ML estimates for real and hypothetical materials:

1. CaMg2Cu4 in I4/mmm: ML-DFT-r2SCAN shear modulus of elasticity 31.0 GPa
2. AuV3O8 in P1: ML-DFT-r2SCAN shear modulus of elasticity 18.1 GPa
3. Sr9La3Ni4Pt2Rh6 in Cmcm: ML-DFT-r2SCAN shear modulus of elasticity 22.3 GPa
4. LiC5H3O4F2·H2O in P1: ML-r²SCAN+rVV10 shear modulus of elasticity 10.2 GPa
5. CuTiC2 in R-3m: ML-r²SCAN+U shear modulus of elasticity 90 GPa
6. Th3GaAl2 in P4/mmm: ML-DFT-r2SCAN shear modulus of elasticity 35.8 GPa
7. AlV3O9 in P2_1: ML-r²SCAN+rVV10 shear modulus of elasticity 27.1 GPa
8. BeAs2 in C2/c: ML-r²SCAN+rVV10 shear modulus of elasticity 61 GPa
9. Ge9Se2S13 in P2_13: ML-DFT-r2SCAN shear modulus of elasticity 8.2 GPa
10. BaCa3Ir in Pm-3m: ML-DFT-r2SCAN shear modulus of elasticity 14.3 GPa
11. YPd8P2 in C2/m: ML-DFT-r2SCAN shear modulus of elasticity 39.6 GPa
12. InAsSeO3 in P21/m: ML-r²SCAN+rVV10 shear modulus of elasticity 21.0 GPa
13. NaTlBr2 in C2/c: ML-r²SCAN+rVV10 shear modulus of elasticity 8.9 GPa
14. InAl2Sb3 in Cc: ML-r²SCAN+rVV10 shear modulus of elasticity 29.0 GPa
15. SrMnIr in Imma: ML-r²SCAN+rVV10 shear modulus of elasticity 38.5 GPa
16. Ca3Ni2Ag6Pd4 in Pmmm: ML-DFT-r2SCAN shear modulus of elasticity 36.3 GPa